## C12H22CoO6 [P-1]
ML-r2SCAN+U and HSE06 results
static dielectric constant: 3.6